# Predictions of a model fitted to DFT for real and hypothetical materials

ML-r2SCAN+rVV10 run on SnS2 (0001) deposited on SiC (111)B (F-43m) (remark: this method failed a lab check) finished: work of separation = 1.10 J/m²
ML-DD-RSH-CAM run on AgAl3P2Te2 (P-4m2), substitutional vanadium on the Al site (remark: further charges may be stable) finished: (0/+1) donor level above the valence band = 0.01 eV
ML-r2SCAN+rVV10 run on Ga9H20Ge4 (Cmc21) finished: average electron effective mass = 0.80 m_0
ML-PBEsol with spin–orbit coupling run on Li3Sr (Fm-3m) finished: ρ(300 K) = 21.2 μΩ cm
ML-r2SCAN+rVV10 run on NaSrBr2Cl (Cmcm) finished: average electron effective mass = 0.48 m_0
ML-r²SCAN run on CrSbS4 (100) (I4_1md) finished: E_surf = 0.33 J/m²
ML-r2SCAN with HSE06's shift run on amorphous Si26Ge10Se64 (remark: a learned potential made the glass; this method failed a lab check) finished: estimated optical band gap (Tauc) = 2.08 eV
ML-r2SCAN+D4 run on K12Ti11WS30 (I-42d) finished: shear modulus = 12.4 GPa
ML-r²SCAN run on Ba2CeNd2Cd6O13 (100) (Pbam), from the bulk band edges (remark: 4f levels left out) finished: VBM depth below vacuum = 4.87 eV
ML-r²SCAN run on AlScO2(O2) (P-1) finished: estimated band-gap energy = 3.95 eV
ML-r2SCAN+rVV10 run on monolayer α-In2Se3 (octahedral In down) on NiSi2(111) finished: unrelaxed separation energy per unit area = 0.80 J/m²
ML-r²SCAN run on amorphous SiO2/HfO2 with an oxide layer of 75% Mo and 25% Gd (remark: a learned potential made the glass; this method failed a lab check; the HfO2 is largely crystalline) finished: threshold-voltage change (ΔV_TH) = -0.271 V
ML-HSE06 run on SnB12Br12 (R3) finished: estimated band-gap energy = 3.39 eV
ML-HSE06 with spin–orbit coupling run on In0.625Ga0.375As0.9375Sb0.0625/AlGaP (93.75% Al) heterojunction on a (001) GaAs0.0625P0.9375 substrate (remark: this method failed a lab check) finished: valence band discontinuity ΔE_v (positive if higher in the first layer) = 1.58 eV
ML-r²SCAN run on RbNaY2O4 (Pbca) finished: compression modulus = 89 GPa
ML-r²SCAN run on TiRu on β-Ga2O3(-201) finished: interface energy = -0.73 J/m²
ML-r2SCAN+rVV10 run on double-layer SrBi2(H2O)2 (remark: this method failed a lab check) finished: work of separation = 0.400 J/m²
ML-r²SCAN run on Mg2NiFeO6 (P4mm) finished: shear modulus = 67 GPa
ML-r2SCAN with hybrid band edges run on Si covered by a-P2O3 (remark: a learned potential made the glass; this method failed a lab check) finished: conduction band discontinuity ΔE_c (positive if higher in the insulator) = 3.84 eV
ML-r²SCAN run on Mn2ZrO4 (Pnma) finished: hole mass = 4.6 m_0
ML-r²SCAN run on V4SiC2 (Cmcm), one silicon and one vanadium atom with their lattice sites swapped, charge: 0 finished: total energy change on exchanging the positions of two nearby atoms = 3.64 eV
ML-r²SCAN run on Hg5Si (Cm) finished: estimated band-gap energy = 0.00 eV
ML-r²SCAN run on Ni3Rh2Cu (Fddd) finished: shear modulus = 90 GPa
ML-r²SCAN run on SrPdTl (011) (P2_1/c) finished: E_surf = 0.63 J/m²